Estimated by a model fitted to DFT

Q: What does surrogate HSE06 give for interstitial C with the Br-on-Si substitution as its nearest neighbour in 4H-SiC?
A: The binding energy (positive if they attract) (Fermi level at the valence band's top) is -1.63 eV.

Task: estimate the ML-predicted HSE06 result for the Ga_Al-Li_i complex in θ-Al2O3 [C2/m].
Answer: binding energy (positive if they attract) (Ga_Al(0) + Li_i(+1) → Ga_Al–Li_i(+1)) 0.03 eV